Estimates, from a fitted model

# ML-estimated band-gap energy [electronvolts]
LaSe₆N₉: 2.70
CsV₀.₀₃P₀.₉₇PbO₄: 4.10
KYTe₂PbS₂: 1.12
InCuSe₀.₄₉S₁.₅₁: 1.37
IrGe₂O₄: 2.69
chromium cobalt bromide Cr₀.₂Co₀.₈Br₃: 1.79
Ta₀.₅I₀.₅O: 2.02
ZrTi1.9Sb4Pt4F0.1: 0.86